# Learned estimates of DFT results for known or invented materials (not first-principles results)

cobalt titanium tungsten oxide CoTiWO$_{6}$ (P$\bar{3}$1c), (10$\bar{1}$1)-oriented surface by ML-r2SCAN+U => ionization energy 7.1 eV
C12H8CuN8NiO4 (C2/c), (010) surface by ML-r2SCAN+rVV10 => ionization energy 6.0 eV
copper nickel oxide CuNi$_{9}$O$_{10}$ (P$\bar{1}$), (120)-oriented surface by ML-r2SCAN => ionization energy 4.2 eV
Ga2 P1 Sb1 (I$\bar{4}$2d), (213)-oriented surface by ML-r2SCAN => ionization energy 5.0 eV
Rb1 S2 Sc1 Se1 Tl2 (P2$_{1}$/m), (001)-oriented surface by ML-r2SCAN+rVV10 => ionization energy 4.0 eV
magnesium tin lead sulfide MgSn$_{3}$Pb$_{2}$S$_{6}$ (R$\bar{3}$m), (10$\bar{1}$7)-oriented surface by ML-r2SCAN+D4 => ionization energy 4.4 eV
Cu2CoSiS4 (Pc), (110) surface by ML-r2SCAN => ionization energy 5.5 eV
LiTlSe2 (P21/c), (110) surface by ML-r2SCAN+rVV10 => ionization energy 5.6 eV
manganese iron sulfide MnFe$_{2}$S$_{4}$ (Fd$\bar{3}$m), (100)-oriented surface by ML-r2SCAN+U => ionization energy 5.9 eV
SrBe2N2 (P-3m1), (11-22) surface by ML-r2SCAN+rVV10 => ionization energy 2.5 eV
lead tungsten oxide Pb$_{2}$WO$_{5}$ (C2/c), (100)-oriented surface by ML-r2SCAN+rVV10 => ionization energy 5.9 eV
K7RbSi8 (Cmce), (001) surface by ML-r2SCAN => ionization energy 2.4 eV
barium uranate (R$\bar{3}$m), (01$\bar{1}$2)-oriented surface by ML-r2SCAN => ionization energy 6.0 eV
LiBaSrMg2ScN4 (P21/m), (103) surface by ML-r2SCAN => ionization energy 2.5 eV
Ga2SiS (I-42d), (110) surface by ML-r2SCAN => ionization energy 5.4 eV
K7(O2)6Cl (R-3), (0001) surface by ML-r2SCAN => ionization energy 3.6 eV
rubidium zinc bismuth hydride Rb$_{2}$ZnBiH (P2$_{1}$/m), (10$\bar{1}$)-oriented surface by ML-r2SCAN+rVV10 => ionization energy 3.0 eV
francium telluride Fr$_{2}$Te$_{5}$ (C2/m), (100)-oriented surface by ML-r2SCAN+rVV10 => ionization energy 4.0 eV
As2 Ba2 Ca1 F4 Mg2 (I4/mmm), (105)-oriented surface by ML-r2SCAN => ionization energy 3.4 eV
francium titanium telluride Fr$_{2}$TiTe$_{4}$ (P2$_{1}$/m), (001)-oriented surface by ML-r2SCAN+rVV10 => ionization energy 4.0 eV
ZnFeON (Pmc21), (010) surface by ML-r2SCAN+rVV10 => ionization energy 5.1 eV
calcium magnesium molybdenum oxide CaMg$_{2}$MoO$_{6}$ (R3), (10$\bar{1}$1)-oriented surface by ML-PBEsol => ionization energy 5.4 eV
S5 Sb2 Si1 (P1), (111)-oriented surface by ML-r2SCAN+rVV10 => ionization energy 5.9 eV
Ba1 Cl5 La5 O12 W2 (P$\bar{1}$), (010)-oriented surface by ML-r2SCAN+rVV10 => ionization energy 6.8 eV